Approximate values from a learned model for real and hypothetical materials (not simulated directly).

Crystal & Symmetry & System & Functional & Dissolution energy from the elemental solute [eV] \\
\hline
Ca & Im-3m & dilute solid solution of gallium & ML-DFT-r2SCAN & -0.30 \\
Bi & R-3m & dilute Pb solute & ML-r²SCAN+rVV10 & 0.18 \\